Wherever a method is named below, the value is a machine-learned estimate of what it would give, not a calculation or measurement. Some random noise has been added.

Next is a film of CoAl(110) on Co-ended CoSi(111) (FeSi structure) with Ti at a dose of 3.0e14 cm^-2 at the interface (remark: not checked against measurements), where surrogate r2SCAN puts the relaxed separation energy per unit area at 2.8 J/m2.
For the Pt(111)/CeO2(111) (fluorite structure) interface after the addition of 6.7e14 atoms/cm² of S (remark: not checked against measurements), the surrogate r2SCAN relaxed work of separation (impurity left on the energetically preferred surface) is about 0.07 J/m².
We consider SrO-ended cubic perovskite-type SrTiO3(001) covered first with a sheet density of 6.6e14 H atoms per cm² and then with Mo(110) (remark: this method failed a lab check: a work of adhesion's change between two substrates), for which the surrogate r2SCAN+rVV10 relaxed work of separation (cost per unit area of detaching the film, with the impurity on the more favourable face) is about 0.62 J/m².
The surrogate r2SCAN+rVV10 data give the relaxed work of adhesion for Pd(001) on MgO(110) (rock salt structure) with Al at 0.80 monolayer coverage between them (remark: this method failed a lab check: a work of adhesion's change between two substrates) as 2.00 J/m².
For Ga(010) on wurtzite-type BeO(11-20) with 4.9e14 atoms/cm² of C where the two meet (remark: this method failed a lab check: a work of adhesion's change between two substrates), surrogate r2SCAN+rVV10 gives the work of separation as 0.52 J/m².
The surrogate r2SCAN work of separation (relaxed separated slabs minus the joined interface, per unit area, with the impurity on its preferred side) for Nb(110) bonded to ilmenite-type MgTiO3(10-14) with H at a coverage of 0.44 ML in between (remark: not checked against measurements) is about 1.4 J/m².
Applied to a film of RuAl(110) on Re-ended ReB2(0001) (rhenium diboride structure) with 13.8 atoms of N per square nanometre at the interface (remark: not checked against measurements), surrogate r2SCAN gives the interfacial work of separation (both surfaces relaxed, impurity retained by the one that binds it more strongly) as 2.8 J/m2.
In the case of an overlayer of Cu(001) on HfO2(110) (polar orthorhombic hafnia structure) with a sheet density of 9.6e14 B atoms per cm² at the buried interface (remark: not checked against measurements), the relaxed work of adhesion from surrogate r2SCAN is about 0.9 J/m2.
Surrogate r2SCAN+rVV10 | α-MoB-type WB(112) covered first with 5.2 N atoms per square nanometre and then with Au(001) (remark: this method has passed no lab check, and failed one on pairs that react) | relaxed separation work | about 1.6 J/m²
Surrogate r2SCAN+rVV10 puts the separation energy per unit area (after relaxation, impurity kept on the side that minimizes the energy) for the Cr(110)-on-Fe2P-type Pd2Si(10-11) interface carrying 1.3e15 atoms/cm² of Cl (remark: this method has passed no lab check, and failed one on pairs that react) at 0.9 J/m2.
Using surrogate r2SCAN+rVV10, we find that the interfacial work of separation (both surfaces relaxed, impurity retained by the one that binds it more strongly) for TiSi(110) (FeB structure) coated with Au(001), with H at 1.00 monolayer coverage at the boundary (remark: this method has passed no lab check, and failed one on pairs that react) is 1.5 J/m2.
